Estimates from a network trained on simulations (not calculations):

ML-r2SCAN meta-GGA run on Mg5LaBa4 (P4/mmm) finished: R(450 nm) = 54.7 %
ML-r2SCAN, of the electrons alone, at long wavelengths run on Fe2WO6 (P321) finished: optical refractive index = 2.68
ML-r2SCAN meta-GGA run on Ca2NaNS (P4/mmm) finished: m_h* (ab plane) = 0.77 m₀
ML-GW (G₀W₀@r2SCAN) run on SrCs2O2 (Ibam) finished: bandgap calculated with spin–orbit coupling (SOC) = 3.95 eV